A fitted model's guesses for materials that may not exist (not first-principles results).

crystal & space group & method & remark & result \\
\hline
film of P4₂/mnm IrO₂(110) on Fm3̄m BaO(100) & - & ML-r2SCAN+rVV10 & this method failed a lab check & work of separation W_sep 1.3 J/m2 \\
BCF₆Rb & P2₁/c & ML-r2SCAN & - & formation energy -2.6 eV/atom \\